Machine-learning estimates, not calculations

HfO2 [Pca21], Be_Hf-La_Hf complex / ML-HSE06 / reaction energy gain for Be_Hf(+1) + La_Hf(-1) → Be_Hf–La_Hf(0): 1.59 eV
4H-SiC, Cl on C's site next to interstitial N / ML-HSE06 / charge-conserving binding energy for Cl_C(0) + N_i(-1) → Cl_C–N_i(-1): 1.36 eV
wurtzite GaN, vacant gallium site next to an O_i interstitial / ML-estimated HSE06 / binding energy (attraction positive) for v_Ga(-1) + O_i(0) → v_Ga–O_i(-1): 2.2 eV
Ge-I, C_Ge-Zn_Ge pair / estimated HSE06 / fixed-charge binding energy for C_Ge(0) + Zn_Ge(-2) → C_Ge–Zn_Ge(-2): 0.4 eV
HfZrO4 [Pc], Fe on Hf's site next to a vacancy of Hf, an ordered alloy / ML-HSE06 / binding energy (attraction positive) for Fe_Hf(+1) + v_Hf(0) → Fe_Hf–v_Hf(+1): 0.46 eV
w-AlN, single Re atom replacing Al in the first coordination shell of As on the N sublattice / estimated HSE06 / charge-conserving binding energy for As_N(0) + Re_Al(-1) → As_N–Re_Al(-1): 0.88 eV